{"compound": "melt-quenched amorphous silicon boron yttrium gallium oxynitride (Si0.47B0.23Y0.17Ga0.13O0.745N0.66)", "method": "ML-r²SCAN+rVV10", "remark": "a learned potential made the glass", "mass density (ρ) [g/cm^3]": 3.4}
{"compound": "melt-quenched amorphous Te0.46Se0.21Al0.18Hf0.15", "method": "ML-r²SCAN+rVV10", "remark": "a learned potential made the glass", "mass density (ρ) [g/cm^3]": 5.8}
{"compound": "melt-quenched amorphous Ga0.48In0.42Hf0.1O1.55", "method": "ML-r²SCAN+rVV10", "remark": "a learned potential made the glass", "mass density (ρ) [g/cm^3]": 6.5}
{"compound": "melt-quenched amorphous zirconium silicon oxynitride (Zr0.73Si0.27O1.172N0.552)", "method": "ML-r²SCAN+rVV10", "remark": "a learned potential made the glass", "mass density (ρ) [g/cm^3]": 4.9}
{"compound": "melt-quenched amorphous Ba0.52Al0.48O1.24", "method": "ML-r²SCAN+rVV10", "remark": "a learned potential made the glass", "mass density (ρ) [g/cm^3]": 4.5}
{"compound": "melt-quenched amorphous Te0.48Ti0.46Mg0.06O1.94", "method": "ML-r²SCAN+rVV10", "remark": "a learned potential made the glass", "mass density (ρ) [g/cm^3]": 4.8}
{"compound": "melt-quenched amorphous La0.38Zr0.37Hf0.25O1.81", "method": "ML-r²SCAN+rVV10", "remark": "a learned potential made the glass", "mass density (ρ) [g/cm^3]": 6.7}
{"compound": "amorphous Nb75Ba25 oxide", "method": "ML-r²SCAN+rVV10", "remark": "a learned potential made the glass", "mass density (ρ) [g/cm^3]": 4.7}